Rough figures, taken from calculations and perturbed at random.

In the approximate DFT-r2SCAN description of Te substituting for As at the AlAs/GaAs(001) heterointerface (0.78×10¹⁴ cm⁻²), the segregation energy from bulk AlAs is 0.00 eV.
The segregation energy from bulk GaAs for substitutional Zn on the Al or Ga site at the AlAs/GaAs(001) heterointerface (1.56×10¹⁴ cm⁻²), according to approximate DFT-r2SCAN, is 0.09 eV.
The value we adopt for the approximate DFT-r2SCAN segregation energy from bulk Ge of substitutional Sb on the Ge site at the GaAs/Ge(001) interface (0.78×10¹⁴ cm⁻²) is -0.11 eV.
Our approximate DFT-r2SCAN estimate of the segregation energy from bulk Si₀.₇₅Ge₀.₂₅ for tin substituted for germanium or silicon at the interface of Si₀.₇₅Ge₀.₂₅ grown on Si(001) (1.69×10¹⁴ cm⁻²) (remark: the alloy is an ordered stand-in) is about 0.00 eV.
The value we adopt for the approximate DFT-HSE06 segregation energy from bulk Si₀.₂₅Ge₀.₇₅ of gallium replacing germanium or silicon at the interface between the Ge layer and the Si₀.₂₅Ge₀.₇₅(001) substrate (1.59×10¹⁴ cm⁻²) (remark: the alloy is an ordered stand-in) is about -0.07 eV.
Turning to substitutional In on the Al or Ga site at the AlN/GaN(0001) heterointerface (2.85×10¹⁴ cm⁻²), the approximate DFT-HSE06 segregation energy from bulk AlN amounts to about 0.00 eV.
Approximate DFT-r2SCAN segregation energy from bulk Si₀.₂₅Ge₀.₇₅ for Sn in place of Ge or Si at the interface of Ge on Si0.25Ge0.75(001) (1.59×10¹⁴ per cm²) (remark: the alloy is an ordered stand-in): about 0.07 eV.
Approximate DFT-r2SCAN puts the segregation energy from bulk GaAs for F as an interstitial at the interface of Al0.25Ga0.75As on GaAs(001) (1.56×10¹⁴ per cm²) at -0.63 eV.
The approximate DFT-r2SCAN value of the segregation energy from bulk AlN for Mg in place of Al or Ga at the interface of AlN on GaN(0001) (2.85×10¹⁴ per cm²) is -0.25 eV.
In the case of Si₀.₅Ge₀.₅ on Ge(001) with a substitutional Sb impurity (Ge or Si site) at the interface (1.55×10¹⁴ cm⁻²) (remark: the alloy is an ordered stand-in), the segregation energy from bulk Ge from approximate DFT-HSE06 is -0.12 eV.
The approximate DFT-r2SCAN functional places the segregation energy from bulk GaAs for interstitial Cu at the In₀.₂₅Ga₀.₇₅As/GaAs(001) interface (1.56×10¹⁴ cm⁻²) at about -0.16 eV.
Approximate DFT-r2SCAN segregation energy from bulk Ge for tellurium replacing germanium or silicon at the interface between the Ge layer and the Si₀.₂₅Ge₀.₇₅(001) substrate (0.79×10¹⁴ cm⁻²) (remark: the alloy is an ordered stand-in): 0.0 eV.
